# Output of a DFT surrogate for materials that may not exist

[ML-HSE] KAsF6 [R-3, rhombohedral], fluorine vacancy (remark: further charges may be stable): (0/+1) level relative to the valence band maximum = 4.72 eV
[ML-HSE] francium rubidium vanadium selenide FrRbVSe3 [C2/m, monoclinic], interstitial francium (remark: further charges may be stable): (0/+1) level relative to the valence band maximum = 1.32 eV
[ML-HSE] BeCsPO4 [Pnma, orthorhombic], chlorine incorporated on the oxygen sublattice (remark: further charges may be stable): (0/+1) level relative to the valence band maximum = 4.62 eV
[ML-r²SCAN with HSE06 band edges] gallium vanadium oxide GaVO4 [Cmcm, orthorhombic], interstitial oxygen (remark: further charges may be stable): (0/+1) level relative to the valence band maximum = 1.74 eV
[ML-r²SCAN+rVV10 with HSE06 band edges] bismuth sulfide Bi2S3 [R-3m, rhombohedral], zirconium incorporated on the bismuth sublattice (remark: further charges may be stable): (0/+1) level relative to the valence band maximum = 1.24 eV
[ML-r²SCAN+rVV10 with HSE06 band edges] As2SeS2 [P21/c], I on Se's site (remark: further charges may be stable): (0/+1) level relative to the valence band maximum = 1.35 eV
[ML-r²SCAN with HSE06 band edges] ZnSiSbP [Cc], Sb vacancy (remark: further charges may be stable): (0/+1) level relative to the valence band maximum = 0.40 eV
[ML-HSE] barium zirconium sulfide BaZrS3 [Pnma, orthorhombic], chlorine incorporated on the sulfur sublattice (remark: further charges may be stable): (0/+1) level relative to the valence band maximum = 1.79 eV
[ML-HSE] scandium titanium oxide Sc2TiO5 [Pnma, orthorhombic], hafnium incorporated on the scandium sublattice (remark: further charges may be stable): (0/+1) level relative to the valence band maximum = 4.28 eV
[ML-DD-RSH-CAM] RbSnF5 [Cmce], interstitial Rb (remark: further charges may be stable): (0/+1) level relative to the valence band maximum = 8.97 eV
[ML-HSE] Be2GeSiAs4 [I-4], Mn on Be's site (remark: further charges may be stable): (0/+1) level relative to the valence band maximum = 0.01 eV
[ML-r²SCAN with HSE06 band edges] Ba3Tb2O6 [P42/mnm], interstitial Tb (remark: further charges may be stable; 4f levels left out): (0/+1) level relative to the valence band maximum = 3.92 eV
[ML-r²SCAN with HSE06 band edges] barium vanadium oxide Ba2V2O7 [C2/m, monoclinic], fluorine incorporated on the oxygen sublattice (remark: further charges may be stable): (0/+1) level relative to the valence band maximum = 3.36 eV
[ML-HSE] lutetium tantalum oxide LuTaO4 [P2/c, monoclinic], chlorine incorporated on the oxygen sublattice (remark: further charges may be stable): (0/+1) level relative to the valence band maximum = 4.69 eV
[ML-r²SCAN with HSE06 band edges] barium tin phosphide BaSn7P10 [P1, triclinic], interstitial tin (remark: further charges may be stable): (0/+1) level relative to the valence band maximum = 1.13 eV
[ML-DD-RSH-CAM] lanthanum zirconium oxide La2Zr2O7 [Fd-3m, cubic], niobium incorporated on the zirconium sublattice (remark: further charges may be stable): (0/+1) level relative to the valence band maximum = 4.91 eV
[ML-HSE] Be8Ge7SiAs4P12 [P1, triclinic], silicon vacancy (remark: further charges may be stable): (0/+1) level relative to the valence band maximum = 0.23 eV
[ML-DD-RSH-CAM] CsAl6SbWO15 [P1, triclinic], barium incorporated on the cesium sublattice (remark: further charges may be stable): (0/+1) level relative to the valence band maximum = 5.52 eV
[ML-r²SCAN with HSE06 band edges] neptunium tin fluoride NpSn2F8 [C2/m, monoclinic], fluorine vacancy (remark: further charges may be stable): (0/+1) level relative to the valence band maximum = 1.99 eV
[ML-DD-RSH-CAM] BaAl2O7B2 [R32, rhombohedral], nitrogen incorporated on the oxygen sublattice (remark: further charges may be stable): (0/+1) level relative to the valence band maximum = 2.82 eV
[ML-r²SCAN+rVV10 with HSE06 band edges] indium gallium antimonide InGaSb2 [P-4m2, tetragonal], interstitial gallium (remark: further charges may be stable): (0/+1) level relative to the valence band maximum = 0.39 eV
[ML-DD-RSH-CAM] Li3BS3 [Pnma, orthorhombic], fluorine incorporated on the sulfur sublattice (remark: further charges may be stable): (0/+1) level relative to the valence band maximum = 3.75 eV
[ML-DD-RSH-CAM] rock-salt NaH, interstitial sodium (remark: further charges may be stable): (0/+1) level relative to the valence band maximum = 6.24 eV
[ML-r²SCAN+rVV10 with HSE06 band edges] SrIn2Se4 [Fddd], Ni on In's site (remark: further charges may be stable): (0/+1) level relative to the valence band maximum = 0.26 eV
[ML-HSE] Rh2O3(II)-type Al2O3, titanium incorporated on the aluminum sublattice (remark: further charges may be stable): (0/+1) level relative to the valence band maximum = 3.93 eV
[ML-DD-RSH-CAM] barium aluminum americium oxide Ba2AlAmO5 [P2_1, monoclinic], lanthanum incorporated on the barium sublattice (remark: further charges may be stable): (0/+1) level relative to the valence band maximum = 3.79 eV
[ML-DD-RSH-CAM] wurtzite-derived MoZn3N4, interstitial nitrogen (remark: further charges may be stable): (0/+1) level relative to the valence band maximum = 1.69 eV
[ML-r²SCAN with HSE06 band edges] Al2La3PS9 [P-1, triclinic], chromium incorporated on the aluminum sublattice (remark: further charges may be stable): (0/+1) level relative to the valence band maximum = 0.86 eV
[ML-HSE] CuBiOS [P4/nmm, tetragonal], oxygen vacancy (remark: further charges may be stable): (0/+1) level relative to the valence band maximum = 0.94 eV
[ML-r²SCAN with HSE06 band edges] ZnCaP2O7 [P-1, triclinic], copper incorporated on the zinc sublattice (remark: further charges may be stable): (0/+1) level relative to the valence band maximum = 0.91 eV
[ML-r²SCAN with HSE06 band edges] Na2SiO3 [Cmc21], F on O's site (remark: further charges may be stable): (0/+1) level relative to the valence band maximum = 4.85 eV
[ML-DD-RSH-CAM] rubidium zinc oxide Rb2ZnO4 [I4_1/a, tetragonal], oxygen vacancy (remark: further charges may be stable): (0/+1) level relative to the valence band maximum = 2.31 eV